Estimated by a model fitted to DFT

Al2O3, mobile interstitial Zr, q = 0, corundum / estimated r2SCAN / migration energy 2.27 eV
4H-SiC, one F atom in place of a host Si atom with Ti at a site normally held by Si as its nearest neighbour / ML-estimated HSE06 / binding energy of the pair in charge state +2 0.54 eV
HfO2 [Pca21], substitutional La on the Hf sublattice paired with a Co interstitial / estimated HSE06 (remark: shallow levels aren't counted) / position of the +3/+2 level above the VBM 0.37 eV